A fitted model's guesses for known or invented materials (not first-principles results).

[ML-r²SCAN] Rh₂PtB₂ (space group Cc, #9): free-carrier plasma frequency = 3.69 eV
[ML-r²SCAN] Ag₂FeRh₂ (space group I4₁/amd, #141): free-carrier plasma frequency = 4.41 eV
[ML-r²SCAN] TiMnCoPt (space group P4/mmm, #123): free-carrier plasma frequency = 4.36 eV
[ML-r²SCAN] ZnGa₃Ge (space group P2₁/c, #14): free-carrier plasma frequency = 5.28 eV
[ML-r²SCAN] La₂Pd₃PtGa₄ (space group P4̄m2, #115): free-carrier plasma frequency = 4.31 eV
[ML-r²SCAN] LaMgSi₂ (space group Pnma, #62): free-carrier plasma frequency = 2.62 eV
[ML-r²SCAN] Nb₂MoAl (space group P4₂/mmc, #131): free-carrier plasma frequency = 3.59 eV
[ML-r²SCAN] Ba₂Sr₂Zn₂In₃Ga₅ (space group Immm, #71): free-carrier plasma frequency = 3.26 eV
[ML-r²SCAN] SrPd₃Ag₉ (space group C2/m, #12): free-carrier plasma frequency = 5.16 eV
[ML-r²SCAN] Ca2PtPd3Zn4 (space group P-4m2): free-carrier plasma frequency = 4.54 eV
[ML-r²SCAN] LaMgCuAg (space group F4̄3m, #216): free-carrier plasma frequency = 4.71 eV
[ML-r²SCAN] CaCo₂Si₂ (space group I4/mmm, #139): free-carrier plasma frequency = 4.10 eV
[ML-r²SCAN+rVV10] La₆P₃TeSe₂ (space group C2/m, #12): free-carrier plasma frequency = 3.51 eV
[ML-r²SCAN] LaSnGe₂ (space group P4/mmm, #123): free-carrier plasma frequency = 7.21 eV
[ML-r²SCAN] La₄Au₁₂Al (space group Im3̄m, #229): free-carrier plasma frequency = 3.90 eV
[ML-r²SCAN] Hf₅Nb₃Si₇B₃ (space group Cmm2, #35): free-carrier plasma frequency = 2.94 eV
[ML-r²SCAN] PtAg₅Pd₄ (space group P4/mmm, #123): free-carrier plasma frequency = 6.00 eV
[ML-r²SCAN+rVV10, from the Fermi surface] NaBa₂Pa₂O₇ (space group I4mm, #107): mean intraband plasma frequency = 1.09 eV
[ML-r²SCAN] LaMn4Pt2 (space group P42/mnm): free-carrier plasma frequency = 2.41 eV
[ML-r²SCAN] Sc₅Au₂ (space group Ibam, #72): free-carrier plasma frequency = 1.53 eV
[ML-r²SCAN] Sc₂₄Mn₅Si₁₅B₆ (space group R3̄m, #166): free-carrier plasma frequency = 1.27 eV
[ML-r²SCAN] Y₂CoS (space group Cmcm, #63): free-carrier plasma frequency = 2.32 eV
[ML-r²SCAN] Mg₅Ta₁₂Mn₁₅B₆P₂ (space group P4/mbm, #127): free-carrier plasma frequency = 1.65 eV
[ML-r²SCAN] Hf₂MgSb₉Mo₃W₂₁ (space group Aea2, #41): free-carrier plasma frequency = 2.77 eV
[ML-r²SCAN] Mg₆MnNi₅ (space group Cmmm, #65): free-carrier plasma frequency = 4.57 eV
[ML-r²SCAN, from the Fermi surface] Ge₂MnC (space group Fm3̄m, #225): mean intraband plasma frequency = 5.04 eV
[ML-r²SCAN] Mg₂Au₂Al (space group Immm, #71): free-carrier plasma frequency = 6.89 eV
[ML-r²SCAN+rVV10] Ba₆Pt₃Bi (space group Cmmm, #65): free-carrier plasma frequency = 1.75 eV
[ML-r²SCAN, from the Fermi surface] Mg15Ga6Ni2Pd6 (space group P-6m2): mean intraband plasma frequency = 4.73 eV
[ML-r²SCAN] Ta₄Ti₆Ir₃Pd₂Rh₅ (space group P1, #1): free-carrier plasma frequency = 2.74 eV
[ML-r²SCAN] Tm₅Ta₅Si₆ (space group P6₃/mcm, #193): free-carrier plasma frequency = 2.06 eV
[ML-r²SCAN] Pd₂B (space group Pnnm, #58): free-carrier plasma frequency = 5.47 eV